Machine-learning estimates, not calculations

With surrogate HSE06, we obtain for the zinc–cobalt complex (Zn_Sn–Coᵢ) in tetragonal rutile SnO₂ a pair binding energy (positive if bound) for Zn_Sn× + Coᵢ•• → (Zn_Sn–Coᵢ)•• of 2.12 eV. With surrogate HSE06, we obtain for the bismuth–titanium complex (BiC–TiSi) in 4H-SiC (remark: shallow levels aren't counted) a (−/0) thermodynamic transition level above the valence band edge of 2.66 eV. With estimated HSE06, we obtain for a cerium–oxygen divacancy (VCe–VO) in fluorite CeO₂ a pair binding energy (positive if bound) for V_Ce′′′′ + V_O•• → (V_Ce–V_O)′′ of 2.07 eV. With ML-estimated HSE06, we obtain for Sn on Ga's site next to interstitial Cu in β-Ga2O3 (C2/m) (remark: shallow levels aren't counted) a (2+/3+) thermodynamic transition level above the valence band edge of 1.44 eV. Calculations on C on Si's site next to F on Ge's site in zinc-blende SiGe (F-43m) (an ordered alloy) with ML-predicted HSE06 yield a pair binding energy (positive if bound) for neutral defects of 1.01 eV. Calculations on Te on Si's site next to interstitial Li in diamond cubic Si (Fd-3m) with surrogate HSE06 (remark: shallow levels aren't counted) yield a (2+/3+) thermodynamic transition level above the valence band edge of 0.23 eV. Calculations on the bromine–rhenium complex (BrO–ReAl) in theta-Al₂O₃ with surrogate HSE06 yield a pair binding energy (positive if bound) for Br_O′ + Re_Al′ → (Br_O–Re_Al)′′ of 1.04 eV. Calculations on the germanium–gallium complex (Ge_Ga–Gaᵢ) in hexagonal GaN with ML-HSE06 (remark: shallow levels aren't counted) yield a (2+/4+) thermodynamic transition level above the valence band edge of 1.35 eV. With ML-estimated HSE06, we obtain for Sn on Ga's site next to a vacancy of Ga in CuAu-I ordered InGaAs2 (P-4m2) (an ordered alloy) (remark: shallow levels aren't counted) a (2−/−) thermodynamic transition level above the valence band edge of 0.32 eV. Calculations on the silver–cobalt complex (Ag_Ge–Coᵢ) in diamond-cubic Ge with surrogate HSE06 yield a pair binding energy (positive if bound) for neutral defects of 1.36 eV. Calculations on F on O's site next to interstitial Mn in monoclinic HfO2 (P21/c) with surrogate HSE06 yield a pair binding energy (positive if bound) for F_O• + Mnᵢ• → (F_O–Mnᵢ)•• of -0.14 eV. With ML-HSE06, we obtain for the lithium–scandium complex (LiAl–ScAl) in zinc blende AlAs (F4̄3m) (remark: shallow levels aren't counted) a (2−/−) thermodynamic transition level above the valence band edge of 0.74 eV. Calculations on interstitial C next to interstitial Li in Cu2O (Pn-3m) with estimated HSE06 yield a pair binding energy (positive if bound) for Cᵢ• + Liᵢ• → (Cᵢ–Liᵢ)•• of -0.13 eV. Calculations on interstitial bromine diffusion in hexagonal La₂O₃ (charge state -1) with ML-estimated r²SCAN yield a migration barrier of 0.9 eV. With surrogate HSE06, we obtain for the vacancy–iron complex (V_Si–Feᵢ) in alpha-quartz SiO₂ (P3₂21) (remark: shallow levels aren't counted) a (3−/2−) thermodynamic transition level above the valence band edge of 6.74 eV. With estimated HSE06, we obtain for the molybdenum–sulfur complex (MoIn–SO) in bixbyite In₂O₃ (remark: shallow levels aren't counted) a (2+/3+) thermodynamic transition level above the valence band edge of 1.6 eV.